Output of a DFT surrogate for real and hypothetical materials:

ML-r²SCAN+rVV10 run on HgBeO2 [Cm], at 300 K finished: κL = 6.1 W/(m K)
ML-DFT-r2SCAN run on Ca12AgZn6 [Im-3] finished: D(EF) = 0.79 per eV per atom
ML-r²SCAN+U shifted to the HSE06 gap run on MnAg2P2PbO8 [P2] finished: zero-frequency electronic birefringence Δn(0) = 0.0188
ML-r²SCAN+rVV10 run on Pnma platinum silicide (101)/P-3m1 CaZn2As2 (10-11) interface finished: dipole potential step across the interface = 1.32 eV